ML-r2SCAN gives Ba₂LaReO₆ (barium lanthanum rhenium oxide) (space group P1̄) a formation enthalpy of -2.83 eV/atom.